Task: estimate the ML-DFT-r2SCAN result for the Hf$_3$Si$_2$–AlN (0001) interface.
Answer: specific interfacial energy 2.16 J/m2

Q: What does ML-DFT-r2SCAN give for Ti3Pd5 on Ge(111)?
A: The specific interfacial energy is 0.08 J/m2.

Q: What does ML-DFT-r2SCAN give for the Ta–Ga$_2$AsSb (001) interface?
A: The specific interfacial energy is 0.41 J/m2.

Q: What does ML-DFT-r2SCAN give for the Ti$_5$Ge$_3$–ZnTe (001) interface?
A: The specific interfacial energy is 0.77 J/m2.

Task: estimate the ML-DFT-r2SCAN result for the ErS–AlGaN$_2$ (000$\bar{1}$) interface.
Answer: specific interfacial energy 0.59 J/m2

Q: What does ML-DFT-r2SCAN give for VN on AlGaSb2(110)?
A: The specific interfacial energy is 0.76 J/m2.

Task: estimate the ML-DFT-r2SCAN result for the PtIn$_2$–InAs (110) interface.
Answer: specific interfacial energy 0.84 J/m2

Task: estimate the ML-DFT-r2SCAN result for the ScZn–In$_2$AsP (110) interface.
Answer: specific interfacial energy -0.92 J/m2

Q: What does ML-DFT-r2SCAN give for ZrC on ZnTe(001)?
A: The specific interfacial energy is 0.48 J/m2.

Task: estimate the ML-DFT-r2SCAN result for the Sc$_2$Pt–CdSe (000$\bar{1}$) interface.
Answer: specific interfacial energy -1.10 J/m2

Task: estimate the ML-DFT-r2SCAN result for the Sr–diamond (100) interface.
Answer: specific interfacial energy 3.55 J/m2

Q: What does ML-DFT-r2SCAN give for the Lu–Ga$_2$AsSb (001) interface?
A: The specific interfacial energy is -3.01 J/m2.